Estimates for ideal, clean interfaces

Calculations on R-3m Bi2Te3(0001) deposited on Pmn2_1 Cu2CdGeS4(010) with ML-r2SCAN+rVV10 yield a work of separation per unit area of 0.3 J/m2.
Calculations on P6_3/mmc Be(0001) deposited on Pnma P2O5(100) with ML-r2SCAN+rVV10 (remark: this method failed a lab check: work of separation) yield a work of separation per unit area of 0.4 J/m2.
Calculations on Fd-3m MgAl2O4(100) on R-3m Ba2NF(10-14) with ML-r2SCAN+rVV10 yield a work of separation per unit area of 1.8 J/m2.
Calculations on Cmcm NiB(111) on P4/mmm CuAu(110) with ML-r2SCAN+rVV10 yield a work of separation per unit area of 2.9 J/m2.